Nb6S8Si (space group P-3) by ML-r2SCAN => imaginary part of the interband dielectric function at 1.25 eV 11.5
SrAuGe3 (space group I4mm) by ML-r2SCAN => imaginary part of the interband dielectric function at 1.25 eV 21.2
Pt3TlAs (space group P4/nmm) by ML-r2SCAN+rVV10 => imaginary part of the interband dielectric function at 1.25 eV 37.6
NiRu2Si3Sn6Sr6 (space group Cm) by ML-r2SCAN => imaginary part of the interband dielectric function at 1.25 eV 19.6
Fe7Pt14Ta2W4 (space group P-62m) by ML-r2SCAN => imaginary part of the interband dielectric function at 1.25 eV 39.6
NiSe2Zr (space group Cmce) by ML-r2SCAN+rVV10 => imaginary part of the interband dielectric function at 1.25 eV 13.4
Ba7Ge3Pd7TiZr14 (space group P6_3mc) by ML-r2SCAN => imaginary part of the interband dielectric function at 1.25 eV 27.4
Ti2BrP (space group P63/mmc) by ML-r2SCAN => imaginary part of the interband dielectric function at 1.25 eV 24.8
MgPt2Si (space group I4/mmm) by ML-r2SCAN => imaginary part of the interband dielectric function at 1.25 eV 25.3
GaInIrSr (space group P-4) by ML-r2SCAN => imaginary part of the interband dielectric function at 1.25 eV 23.0
Ca2CuGe6Sc18 (space group P-62m) by ML-r2SCAN => imaginary part of the interband dielectric function at 1.25 eV 24.5
Pd2WY5 (space group I4/mcm) by ML-r2SCAN => imaginary part of the interband dielectric function at 1.25 eV 30.6